Within ML-r2SCAN+U, Sr2MnGe2O7 melilite is found to have an elastic stiffness constant C66 of 39 GPa.
Ba2MgBSbO3 in Cm, No. 8 was studied in ML-r2SCAN+rVV10 shifted to the HSE06 gap, where its Δn(λ → ∞) equals 0.17.
Sc3Al2N in P4_132, No. 213 was studied in ML-DFT-r2SCAN, where its imaginary part of the interband dielectric function at 1 eV equals 28.
Within ML-DFT-r2SCAN, Mg5NiPt6 in Cm is found to have an ε1 at 633 nm of -7.
Si3Ni4GeBi4 in R-3m was studied in ML-r2SCAN+rVV10, where its visible light transmittance of a 10 nm film equals 18 %.
Within ML-DFT-PBEsol, Hf4Bi3S in Cmmm, No. 65 is found to have a DOS at EF of 0.51 per eV per atom.
PdP3O9 in P-1, No. 2 was studied in ML-DFT-r2SCAN, where its maximum IR mode intensity equals 2313 km/mol.
Within ML-DFT-r2SCAN, TaRh2Zn in P4/mmm, No. 123 is found to have a modulus of hydrostatic compression of 226 GPa.
Within ML-r2SCAN+rVV10, a film of vanadium(110) on tungsten monoboride (110) (remark: this method failed a lab check) is found to have an interfacial work of adhesion (bounded above by 2γ of the metal) of 5 J/m^2.
Within ML-r2SCAN+U, Ca3LaCrO6 in R-3c, No. 167 is found to have a total magnetic moment per atom of 0.00 μB/atom.
Within ML-r2SCAN+U and HSE06, HfMnNiO6 in P321, No. 150 is found to have a max. piezo charge constant d (shear mode) of 2.4 pC/N.
Y2ScNiAg2 in Fm-3m was studied in ML-DFT-r2SCAN, where its electronic density of states N(EF) with SO coupling equals 0.8 per eV per atom.
Within ML-r2SCAN shifted to the HSE06 gap, Cu2Se2O5Br2 in P-4 is found to have an Abbe coefficient of 11.
V9ZnIn2Ru12 in R-3m was studied in ML-DFT-r2SCAN, where its ε1 at 633 nm equals 14.
Within ML-DFT-r2SCAN, Na4Al3Ge3O12Cl in P-1, No. 2 (at T = 300 K) is found to have a median mean free path of heat carriers of 57 nm.
Within ML-DFT-r2SCAN, CuCo4InS8 in F-43m is found to have a lattice vibrational free energy at 1000 K of -272 meV atom⁻¹.
Within ML-r2SCAN shifted to the HSE06 gap, MgCuO2 in C2/m, No. 12 is found to have an energy at which direct absorption first reaches 1 per micrometre of 3.6 eV.
Within ML-DFT-r2SCAN, MnCu14Al in Cmmm is found to have a spin polarisation P(EF) of -6 %.
Within ML-r2SCAN+rVV10 shifted to the HSE06 gap, C4H8F4MoN2O4Mg in P3_121, No. 152 is found to have a linear absorption coefficient (direct transitions, 589 nm) of 0 per μm.
ScPtGa2 in Pmmn was studied in ML-DFT-r2SCAN, where its ratio of absorption cross-section to particle volume for a small sphere suspended in water at wavelengths of 700 to 1350 nm equals 4.8 μm²/μm³.
Within ML-r2SCAN+U, Cs2ScF5 in C2/c is found to have a transverse sound velocity of 1.7 km/s.
the Sr3GeO(010) (Pnma)/lanthanum stannate (100) (Fd-3m) interface was studied in ML-r2SCAN+rVV10 with HSE06 band edges, where its CBO (Sr3GeO − La2Sn2O7) equals 0.2 eV.
Within ML-DFT-r2SCAN, InScMgZn in P4/mmm, No. 123 is found to have an elastic stiffness constant C44 of 54 GPa.
LaYPd4In2 in P-6m2 was studied in ML-DFT-r2SCAN, where its modulus of hydrostatic compression equals 94 GPa.